Estimated by a model fitted to DFT

crystal & method & remark & result \\
\hline
NbGe$_2$(0001)/Pd$_4$S(100) interface & ML-r2SCAN+rVV10 & - & ideal work of separation (W$_{sep}$) 3.68 J m⁻² \\
ScNbO$_4$(010)/Ge(111) interface & ML-r2SCAN+rVV10 & - & ideal work of separation (W$_{sep}$) 0.78 J m⁻² \\
R-3m Bi2Te2Se(0001) on Fm-3m CaF2(111) & ML-r2SCAN+rVV10 & - & ideal work of separation (W$_{sep}$) 0.21 J m⁻² \\
ZnSnP2(110) (I-42d) on a LaCrO3(001) (Pnma) substrate & ML-r2SCAN+rVV10 & - & ideal work of separation (W$_{sep}$) 1.57 J m⁻² \\
P42/nmc HfO2(001) on Fm-3m KF(100) & ML-r2SCAN+rVV10 & - & ideal work of separation (W$_{sep}$) 0.84 J m⁻² \\
Os(0001) on VSi2(11−21) (C40 structure) & ML-r2SCAN+rVV10 & this method has passed no lab check, and failed one on pairs that react & separation work 4.73 J m⁻² \\
Im-3m Cs(100) on P63/mmc PtSb(10-10) & ML-r2SCAN+rVV10 & - & ideal work of separation (W$_{sep}$) 1.16 J m⁻² \\
Pd$_3$S(001)/Cu$_3$Au(111) interface & ML-r2SCAN+rVV10 & - & ideal work of separation (W$_{sep}$) 2.33 J m⁻² \\
TaTe$_4$(100)/TiRe(110) interface & ML-r2SCAN+rVV10 & - & ideal work of separation (W$_{sep}$) 2.3 J m⁻² \\
TiH$_2$(112)/YGe$_3$(010) interface & ML-r2SCAN+rVV10 & - & ideal work of separation (W$_{sep}$) 2.32 J m⁻² \\
CaTi$_2$O$_4$(001)/CuSe$_2$(010) interface & ML-r2SCAN+rVV10 & - & ideal work of separation (W$_{sep}$) 1.52 J m⁻² \\
Nb$_3$S$_4$(10$\bar{1}$0)/Ir$_2$Si(010) interface & ML-r2SCAN+rVV10 & - & ideal work of separation (W$_{sep}$) 2.43 J m⁻² \\
PbBr$_2$(101)/CdTe(110) interface & ML-r2SCAN+rVV10 & - & ideal work of separation (W$_{sep}$) 0.42 J m⁻² \\
Bi$_3$Se$_4$(0001)/YH$_2$(110) interface & ML-r2SCAN+rVV10 & - & ideal work of separation (W$_{sep}$) 2.05 J m⁻² \\
Pmmn Ag3Sn(100) on P63/mmc Tm(0001) & ML-r2SCAN+rVV10 & - & ideal work of separation (W$_{sep}$) 2.71 J m⁻² \\
Pm-3m LuMg(110) on P63/mmc AuSn(0001) & ML-r2SCAN+rVV10 & - & ideal work of separation (W$_{sep}$) 3.04 J m⁻² \\
Cu(110)/ZrTe(10$\bar{1}$0) interface & ML-r2SCAN+rVV10 & - & ideal work of separation (W$_{sep}$) 1.26 J m⁻² \\
Co$_2$MnSi(110)/Li$_2$S(110) interface & ML-r2SCAN+rVV10 & this method failed a lab check: work of separation & ideal work of separation (W$_{sep}$) 1.26 J m⁻² \\
MgAu(111)/Ti$_2$O(0001) interface & ML-r2SCAN+rVV10 & - & ideal work of separation (W$_{sep}$) 3.2 J m⁻² \\
Fd-3m ScNi2(110) on Im-3m Na(110) & ML-r2SCAN+rVV10 & - & ideal work of separation (W$_{sep}$) 1.51 J m⁻² \\
LiPd(10$\bar{1}$1)/GaAs(110) interface & ML-r2SCAN+rVV10 & this method failed a lab check: work of separation & ideal work of separation (W$_{sep}$) 1.6 J m⁻² \\
AlTi$_4$N$_3$(0001)/Pt$_2$B(0001) interface & ML-r2SCAN+rVV10 & - & ideal work of separation (W$_{sep}$) 6.07 J m⁻² \\
Pm-3m LaPd3(111) on Fm-3m Li2S(111) & ML-r2SCAN+rVV10 & this method failed a lab check: work of separation & ideal work of separation (W$_{sep}$) 0.85 J m⁻² \\
Fd-3m NdMg2(110) on Fm-3m Rb2Te(110) & ML-r2SCAN+rVV10 & this method failed a lab check: work of separation & ideal work of separation (W$_{sep}$) 0.68 J m⁻² \\